ML-DFT (r2SCAN) predicts that Zr0.78Al0.22O1.89 glass (remark: a learned potential made the glass) has a low-frequency dielectric constant of 20.8.